{"compound": "SrFePbO3F", "space_group": "P4/nmm", "method": "ML-r2SCAN+U and HSE06", "static dielectric constant ε_0": 28.8}
{"compound": "C2H6KO6P", "space_group": "P21/c", "method": "ML-r2SCAN+rVV10", "effective mass of holes [mₑ]": 19.5}
{"compound": "DySeI", "space_group": "Pmmn", "method": "ML-r2SCAN+rVV10", "effective mass of holes [mₑ]": 0.68}
{"compound": "Rb4Sr4Nb2Pd4O15", "space_group": "P-1", "method": "ML-r2SCAN meta-GGA", "formation energy from the elements [eV/atom]": -2.18}